Output of a DFT surrogate for possibly hypothetical materials.

We ran ML-r²SCAN with hybrid band edges on the interface between amorphous Ho₀.₇Zr₀.₃O₁.₆₅ and GaN (remark: a learned potential made the glass; this method failed a lab check; 4f levels left out) and found that its CBO (Ho₀.₇Zr₀.₃O₁.₆₅ minus GaN) is 1.48 eV.

When amorphous Si0.6Mg0.4O1.16N0.29 on monolayer MoTe2 is calculated with ML-r²SCAN with hybrid band edges (remark: a learned potential made the glass; this method failed a lab check), the CBO (Si₀.₆Mg₀.₄O₁.₁₆N₀.₂₉ minus MoTe₂) is 2.18 eV.

We ran ML-r²SCAN with hybrid band edges on the interface between amorphous Y₀.₈Al₀.₂O₁.₅ and InGaAs₂ (remark: a learned potential made the glass; this method failed a lab check) and found that its CBO (Y₀.₈Al₀.₂O₁.₅ minus InGaAs₂) is 2.76 eV.

We ran ML-r²SCAN with hybrid band edges on the interface between amorphous Ca₀.₆Zr₀.₄O₁.₄ and GaN (remark: a learned potential made the glass; this method failed a lab check) and found that its CBO (Ca₀.₆Zr₀.₄O₁.₄ minus GaN) is 1.61 eV.

When the interface between amorphous Ho₂Hf₂O₇ and monolayer WS₂ is calculated with ML-r²SCAN with hybrid band edges (remark: a learned potential made the glass; this method failed a lab check; 4f levels left out), the CBO (Ho₂Hf₂O₇ minus WS₂) is 2.71 eV.

When the interface between amorphous Sc₀.₇Ti₀.₃O₁.₆₅ and Si is calculated with ML-r²SCAN with hybrid band edges (remark: a learned potential made the glass; this method failed a lab check), the CBO (Sc₀.₇Ti₀.₃O₁.₆₅ minus Si) is 0.85 eV.

When the interface between amorphous Y₀.₈Al₀.₂O₁.₅ and GaN is calculated with ML-r²SCAN with hybrid band edges (remark: a learned potential made the glass; this method failed a lab check), the CBO (Y₀.₈Al₀.₂O₁.₅ minus GaN) is 1.60 eV.

When the interface between amorphous Y₀.₉Zn₀.₁O₁.₄₅ and Ge is calculated with ML-r²SCAN with hybrid band edges (remark: a learned potential made the glass; this method failed a lab check), the CBO (Y₀.₉Zn₀.₁O₁.₄₅ minus Ge) is 2.32 eV.

We ran ML-r²SCAN with hybrid band edges on the interface between amorphous Hf₀.₇Si₀.₃O₂ and Si₃Ge (remark: a learned potential made the glass; this method failed a lab check) and found that its CBO (Hf₀.₇Si₀.₃O₂ minus Si₃Ge) is 2.11 eV.

We ran ML-r²SCAN with hybrid band edges on the interface between amorphous Nb₀.₇Zr₀.₃O₂.₃₅ and 4H-SiC (remark: a learned potential made the glass; this method failed a lab check) and found that its CBO (Nb₀.₇Zr₀.₃O₂.₃₅ minus 4H-SiC) is -0.15 eV.

We ran ML-r²SCAN with hybrid band edges on the interface between amorphous Zr₀.₇Ga₀.₃O₁.₈₅ and 4H-SiC (remark: a learned potential made the glass; this method failed a lab check) and found that its CBO (Zr₀.₇Ga₀.₃O₁.₈₅ minus 4H-SiC) is 0.41 eV.

We ran ML-r²SCAN with hybrid band edges on amorphous Al0.9Ga0.1O1.5 on In2AsP (remark: a learned potential made the glass; this method failed a lab check) and found that its CBO (Al₀.₉Ga₀.₁O₁.₅ minus In₂AsP) is 2.87 eV.

We ran ML-r²SCAN with hybrid band edges on amorphous Ge0.7Zn0.3O1.7 on 4H-SiC (remark: a learned potential made the glass; this method failed a lab check) and found that its CBO (Ge₀.₇Zn₀.₃O₁.₇ minus 4H-SiC) is -0.44 eV.

We ran ML-r²SCAN with hybrid band edges on the interface between amorphous Ti₀.₉Si₀.₁O₂ and GaN (remark: a learned potential made the glass; this method failed a lab check) and found that its CBO (Ti₀.₉Si₀.₁O₂ minus GaN) is 0.78 eV.

We ran ML-r²SCAN with hybrid band edges on the interface between amorphous Ge₀.₈Sc₀.₂O₁.₉ and Ge (remark: a learned potential made the glass; this method failed a lab check) and found that its CBO (Ge₀.₈Sc₀.₂O₁.₉ minus Ge) is 1.52 eV.

We ran ML-r²SCAN with hybrid band edges on amorphous Ge0.6Hf0.4O2 on GaAs (remark: a learned potential made the glass; this method failed a lab check) and found that its CBO (Ge₀.₆Hf₀.₄O₂ minus GaAs) is 1.35 eV.

When amorphous Ge0.6Tb0.4O1.8 on 4H-SiC is calculated with ML-r²SCAN with hybrid band edges (remark: a learned potential made the glass; this method failed a lab check; 4f levels left out), the CBO (Ge₀.₆Tb₀.₄O₁.₈ minus 4H-SiC) is 0.17 eV.

We ran ML-r²SCAN with hybrid band edges on the interface between amorphous P₀.₆Ca₀.₄O₁.₁₁N₀.₁₂ and GaN (remark: a learned potential made the glass; this method failed a lab check) and found that its CBO (P₀.₆Ca₀.₄O₁.₁₁N₀.₁₂ minus GaN) is 3.48 eV.

When the interface between amorphous Al₀.₉Hf₀.₁O₁.₃₃N₀.₁₅ and GaN is calculated with ML-r²SCAN with hybrid band edges (remark: a learned potential made the glass; this method failed a lab check), the CBO (Al₀.₉Hf₀.₁O₁.₃₃N₀.₁₅ minus GaN) is 2.32 eV.

We ran ML-r²SCAN with hybrid band edges on the interface between amorphous Tb₀.₆Ge₀.₄O₁.₇ and GaN (remark: a learned potential made the glass; this method failed a lab check; 4f levels left out) and found that its CBO (Tb₀.₆Ge₀.₄O₁.₇ minus GaN) is 1.42 eV.

We ran ML-r²SCAN with hybrid band edges on the interface between amorphous In₂O₃ and Ga₂AsP (remark: a learned potential made the glass; this method failed a lab check) and found that its CBO (In₂O₃ minus Ga₂AsP) is -1.73 eV.

We ran ML-r²SCAN with hybrid band edges on the interface between amorphous Zn₀.₉Ta₀.₁O₁.₁₅ and GaN (remark: a learned potential made the glass; this method failed a lab check) and found that its CBO (Zn₀.₉Ta₀.₁O₁.₁₅ minus GaN) is -0.27 eV.

We ran ML-r²SCAN with hybrid band edges on the interface between amorphous Al₀.₇Tm₀.₃O₁.₂₉N₀.₁₄ and 4H-SiC (remark: a learned potential made the glass; this method failed a lab check; 4f levels left out) and found that its CBO (Al₀.₇Tm₀.₃O₁.₂₉N₀.₁₄ minus 4H-SiC) is 0.74 eV.

We ran ML-r²SCAN with hybrid band edges, after melting in r²SCAN on the interface between amorphous Ti₀.₉Si₀.₁O₂ and SiGe (remark: this method failed a lab check) and found that its CBO (Ti₀.₉Si₀.₁O₂ minus SiGe) is 0.57 eV.